Crystal, Space group, Functional, Predicted band gap [eV]
P₁₇H₁₄Cl₂O₃, P-4m2, ML-r²SCAN+rVV10, 1.4